Predictions of a model fitted to DFT (not calculations).

With ML-r²SCAN+rVV10, we obtain for C6H10LaCl3O11P2 (C2/c, no. 15) a valence-band hole effective mass of 10.6 mₑ.

With ML-r²SCAN+U, we obtain for SrScPuO6 (P-31c, no. 163) a valence-band hole effective mass of 4.2 mₑ.

Calculations on YAuS2 (Pnma, no. 62) with ML-r2SCAN yield a valence-band hole effective mass of 0.89 mₑ.

With ML-r²SCAN+U, we obtain for BaCoO2 (I-42d, no. 122) a valence-band hole effective mass of 4.9 mₑ.

Calculations on RbCeAlS4 (P21/m, no. 11) with ML-r²SCAN+rVV10 yield a valence-band hole effective mass of 1.27 mₑ.

With ML-r2SCAN, we obtain for Ba4Ca3Cu5O12 (Cmcm) a valence-band hole effective mass of 0.90 mₑ.

With ML-r2SCAN, we obtain for SrCa2MgF8 (P2/m, no. 10) a valence-band hole effective mass of 7.2 mₑ.

With ML-r²SCAN+rVV10, we obtain for Sc2SiSe5 (P4/mnc, no. 128) a valence-band hole effective mass of 0.81 mₑ.

Calculations on PuBrCl2 (Cc, no. 9) with ML-r²SCAN+U+rVV10 yield a valence-band hole effective mass of 23.6 mₑ.

With ML-r²SCAN+rVV10, without spin-orbit coupling, averaged at 300 K, over all directions, we obtain for LaSnTe3 (P-31m) an average hole effective mass of 0.83 mₑ.

Calculations on Cs2KBiCl6 (Fm-3m, no. 225) with ML-HSE06 with spin-orbit coupling where it matters, averaged at 300 K yield a direction-averaged hole mass from HSE06 of 2.19 mₑ.

Calculations on Na3AlSe3 (P21/c, no. 14) with ML-r²SCAN+rVV10 yield a valence-band hole effective mass of 2.60 mₑ.

With ML-r2SCAN, we obtain for Ta2FeRuAs2 (Pm, no. 6) a valence-band hole effective mass of 0.98 mₑ.

With ML-r2SCAN, we obtain for Ba3LaCrN5 (Pbca, no. 61) a valence-band hole effective mass of 3.6 mₑ.

With ML-r2SCAN, we obtain for KRa2TcO6 (P21/c, no. 14) a valence-band hole effective mass of 7.0 mₑ.

With ML-r2SCAN, we obtain for NaMg2TcN4 (Pmn21, no. 31) a valence-band hole effective mass of 3.8 mₑ.

Calculations on CaHg2S2I2 (P21/c, no. 14) with ML-r²SCAN+rVV10 yield a valence-band hole effective mass of 1.74 mₑ.

Calculations on Na2YF5 (Cmcm, no. 63) with ML-r2SCAN yield a valence-band hole effective mass of 6.3 mₑ.

With ML-r2SCAN, we obtain for CuSmS2 (R-3m) a valence-band hole effective mass of 1.03 mₑ.

Calculations on Si7Sb2C3N6O14 (Cmc21, no. 36) with ML-r²SCAN+rVV10 yield a valence-band hole effective mass of 5.1 mₑ.

With ML-r²SCAN+U, we obtain for MnTl2CrNiF9 (P-1, no. 2) a valence-band hole effective mass of 9.8 mₑ.

With ML-r²SCAN+U, we obtain for Sr3MgZrTi12Ni10O40 (P-1, no. 2) a valence-band hole effective mass of 7.5 mₑ.

Calculations on BaLiScTe3 (Cmcm, no. 63) with ML-r²SCAN+rVV10 yield a valence-band hole effective mass of 0.44 mₑ.

Calculations on CsNa5(TlO3)2 (C2/c, no. 15) with ML-r2SCAN yield a valence-band hole effective mass of 7.2 mₑ.

Calculations on C10H13Br2N3O4 (P21/m, no. 11) with ML-r²SCAN+rVV10 yield a valence-band hole effective mass of 5.9 mₑ.

Calculations on AgFe3As2Te2 (P-4m2, no. 115) with ML-HSE06 + SOC yield a valence-band hole effective mass of 0.72 mₑ.

Calculations on Sr2BTaO6 (C2/m) with ML-r²SCAN+rVV10, without spin-orbit coupling, averaged at 300 K, over all directions yield an average hole effective mass of 2.14 mₑ.

With ML-HSE06 with spin-orbit coupling where it matters, averaged at 300 K, over all directions, we obtain for Ge3AsP2 (C2/m, no. 12) (carriers: holes) a direction-averaged hole mass from HSE06 of 0.35 mₑ.

Calculations on C8H8Ag2N6O7S (Cc) with ML-r²SCAN+rVV10 yield a valence-band hole effective mass of 10.8 mₑ.

With ML-r2SCAN, we obtain for La(OH)2Br (P21/m, no. 11) a valence-band hole effective mass of 1.51 mₑ.

With ML-r²SCAN+U, we obtain for K2MgCdF6 (P21/c, no. 14) a valence-band hole effective mass of 4.7 mₑ.

Calculations on Ag2BiInS4 (Pmn21, no. 31) with ML-r²SCAN+rVV10 yield a valence-band hole effective mass of 0.94 mₑ.